Estimated by a model fitted to DFT

Pm-3m TiRu(111) on Fm-3m LiBr(110)
functional: ML-r2SCAN+rVV10
remark: this method failed a lab check: work of separation
work of separation W_sep: 0.95 J/m²

MoC (101̄0)/InP (111)A interface
functional: ML-r2SCAN+rVV10
remark: this method failed a lab check: work of separation
work of separation W_sep: 1.92 J/m²